# Estimates from a network trained on simulations for real and hypothetical materials (not first-principles results)

Calculations on MoO$_{3}$(100) covered by NaN$_{3}$(01$\bar{1}$2) with ML-r2SCAN+rVV10 with HSE06 band edges yield a valence band step from MoO$_{3}$ to NaN$_{3}$ of 2.45 eV. Calculations on Fddd BaAu2P4(011) on Pna21 ZnCl2(010) with ML-r2SCAN+rVV10 with HSE06 band edges yield a valence band step from ZnCl$_{2}$ to BaAu$_{2}$P$_{4}$ of 3.32 eV. Calculations on ScAlN$_{2}$(110) [wurtzite (10-10)] covered by KTaO$_{3}$(100) with ML-r2SCAN+rVV10 with HSE06 band edges yield a valence band step from ScAlN$_{2}$ to KTaO$_{3}$ of -2.26 eV. With ML-r2SCAN+rVV10 with HSE06 band edges, we obtain for K$_{2}$O(111) covered by KTaO$_{3}$(110) a valence band step from K$_{2}$O to KTaO$_{3}$ of -3.16 eV. With ML-r2SCAN+rVV10 with HSE06 band edges, we obtain for Ibam Ba2ZnBi2(010) on P21/c As2Se3(010) a valence band step from As$_{2}$Se$_{3}$ to Ba$_{2}$ZnBi$_{2}$ of 1.59 eV. Calculations on monoclinic HfZrO$_{4}$(10$\bar{2}$) [ferroelectric hafnia (210)] covered by Si(111) with ML-r2SCAN+rVV10 with HSE06 band edges yield a valence band step from HfZrO$_{4}$ to Si of 3.79 eV. Calculations on P63/mmc InSe(0001) on R-3m RbLuSe2(10-14) with ML-r2SCAN+rVV10 with HSE06 band edges yield a valence band step from RbLuSe$_{2}$ to InSe of -0.80 eV. With ML-r2SCAN+rVV10 with HSE06 band edges, we obtain for Ge(110) covered by KHoS$_{2}$(0001), coincidence cell 2 (remark: 4f levels left out) a valence band step from Ge to KHoS$_{2}$ of -0.39 eV. With ML-r2SCAN+rVV10 with HSE06 band edges, we obtain for BeTe(100) covered by ZnIn$_{2}$Se$_{4}$(100), coincidence cell 2 a valence band step from BeTe to ZnIn$_{2}$Se$_{4}$ of -0.85 eV. With ML-r2SCAN+rVV10 with HSE06 band edges, we obtain for P-3m1 CaMg2Sb2(0001) on Fm-3m CaTe(100) a valence band step from CaTe to CaMg$_{2}$Sb$_{2}$ of 1.02 eV. Calculations on Sr$_{2}$TiO$_{4}$(001) covered by orthorhombic BaTiO$_{3}$(100) with ML-r2SCAN+rVV10 with HSE06 band edges yield a valence band step from Sr$_{2}$TiO$_{4}$ to BaTiO$_{3}$ of 0.14 eV. Calculations on ferroelectric orthorhombic ZrO$_{2}$(110) covered by NaH(100) with ML-r2SCAN+rVV10 with HSE06 band edges yield a valence band step from ZrO$_{2}$ to NaH of 0.90 eV.